| formula | space group | functional | result |
|---|---|---|---|
| Co3Hf | P-31m, #162 | ML-DFT-r2SCAN | imaginary part of the interband dielectric function at 5 eV 9.1 |
| C28H30Cl4Te2S2 | P21/m, #11 | ML-DFT-r2SCAN | r2SCAN Eg w/o SOC 1.37 eV |